compound; symmetry; case; theory; remark; result
a-GaYO3/ML WSe2 stack; -; -; ML-r2SCAN with hybrid band edges; "a learned potential made the glass; this method failed a lab check"; conduction band offset (CBO, GaYO3 relative to WSe2) 1.3 eV
orthorhombic Cu11As3 (copper arsenide); Amm2; -; ML-r²SCAN; -; shear modulus G 34 GPa
rhombohedral indium; R-3m; dilute solid solution of titanium; ML-r2SCAN+rVV10; -; enthalpy of solution from the pure element 0.6 eV
amorphous B61N31H8 at 2.849 g/cm³; -; -; ML-r²SCAN; a learned potential made the glass; εs 11
monoclinic As2CuNbRb2Te2; P21/c; -; ML-G0W0 with spin-orbit coupling; -; estimated energy band gap 1.3 eV
rhombohedral B8HfIn6O24Pb; R-3; Pb vacancy hopping, ion charge: 1, path: the easiest; ML-HSE06 on a learned potential's paths; -; Em 2.6 eV
VS2 contact to ML BiOI; -; -; ML-r2SCAN+rVV10 with HSE06 band edges; this method failed a lab check; Ec − EF at the interface 0.8 eV
MgGaAlSe4; I-4; -; ML-r2SCAN+rVV10; without LO-TO splitting; highest optical phonon frequency at Γ 368 cm^-1
monoclinic LaO4Te; Cc; -; ML-r²SCAN; -; estimated energy band gap 3.0 eV
tetragonal La-Mg-In compound La2MgIn; P4/mmm; -; ML-r²SCAN; -; Drude plasma energy ħΩ_p 2.9 eV
gold; -; dilute solid solution of lutetium; ML-r²SCAN; -; enthalpy of solution from the pure element -2.6 eV
ScNi3C; Pm-3m; (111) surface; ML-r²SCAN; -; E_vac − EF 4.4 eV